These calculated values have been blurred a little, so none is exact

compound, case, theory, remark, (0/-1) charge transition level above the VBM [eV]
m-ZrO2, defect pair of F in an interstitial position and F substituting for O, approximate HSE06, F_O–F_i can rearrange into a lower defect, 5.11